Surrogate-model predictions

| crystal | functional | remark | work of separation [J/m²] |
|---|---|---|---|
| Ga (001) (Cmce) on In (101) (I4/mmm) | ML-r2SCAN+rVV10 | - | 1.05 |
| W (110) (Im-3m) on NbAs (001) (I4_1md) | ML-r2SCAN+rVV10 | - | 4.98 |
| Li (111) (Im-3m) on ZrO2 (001) (P4_2/nmc) | ML-r2SCAN+rVV10 | this method failed a lab check: work of separation | 1.38 |
| P6/mmm ThNi2(0001) on R-3m CsICl2(11-20) | ML-r2SCAN+rVV10 | this method failed a lab check: work of separation | 2.66 |
| Sr (111)/CoSi2 (110) | ML-r2SCAN+rVV10 | this method has passed no lab check, and failed one on pairs that react | 2.11 |
| ScGe (001) (Cmcm) on Zr (10-10) (P6_3/mmc) | ML-r2SCAN+rVV10 | - | 2.77 |
| ZrRu (100) (Pm-3m) on HfSi2 (001) (Cmcm) | ML-r2SCAN+rVV10 | - | 4.55 |
| CaPdF6 (11-20) (R-3) on Mg2SiO4 (100) (Pnma) | ML-r2SCAN+rVV10 | - | 0.92 |
| Ni2B (211) (I4/mcm) on IrO2 (101) (P4_2/mnm) | ML-r2SCAN+rVV10 | - | 2.93 |
| V2AlC (10-10) (P6_3/mmc) on ZnWO4 (110) (P2/c) | ML-r2SCAN+rVV10 | this method failed a lab check: work of separation | 2.06 |
| IrGe4 (0001) (P3_121) on Nb2GaC (0001) (P6_3/mmc) | ML-r2SCAN+rVV10 | - | 4.23 |
| Fm-3m RbCl(100) on F-43m GaN(100) | ML-r2SCAN+rVV10 | - | 1.03 |